Surrogate-model predictions

[surrogate HSE06 hybrid DFT] monoclinic HfO2 in P21/c, La on Hf's site next to Mn on Hf's site (remark: shallow levels aren't counted): ε(2−/3−) − Ev = 3.22 eV